Estimates, from a fitted model

# ML-estimated static dielectric constant ε(0)
Sm2Si2.13Al0.87O3.5N3.5 12
NaPrP2O7 9
HoTiBiO6 22
Ca0.67Sr0.33MnO3 (calcium strontium manganese oxide) 36
Cs4ZrCl8 (cesium zirconium chloride) 7.6
LiBiTeMoS8 21
CaCu3Zr4O12 45
NdRuTaO6 (neodymium ruthenium tantalum oxide) 26
Ba2HoNbO6 (barium holmium niobate) 39
MnCl (manganese monochloride) 8
Ca2Zn4Ge2I6O25 11
CsPtN3O6 6.1
Na0.7Hg1.3TeO4 12
CdMnO3 20
KSmSb2O7 15
KLi7Si2O8 7.1
Er3Gd5O12 14
La2MgPtO6 18
Ba2HoNb0.8Ta0.2Ce0.018O6.04 39
AgF13Lu4 (I-4, #82) 10
BaZrTa2O8 (barium zirconium tantalum oxide) 76
TaTl3O4 17
NaFe1.14Sn0.86O4 (sodium iron tin oxide) 14
ErIn2I7O19 11
Ta2Cd4O9 (tantalum cadmium oxide) 16
LiMg0.9Zn0.1AsO4 7.5
Ca2ZnGe2S7 11
Al0.4Sc0.6N 30
Na3Nb2F13 (sodium niobium fluoride) 5.6
LaLuS3 (lanthanum lutetium sulfide) 21
Ti3SnO8 (titanium tin oxide) 47
Be0.25Mg0.75O (beryllium magnesium oxide) 10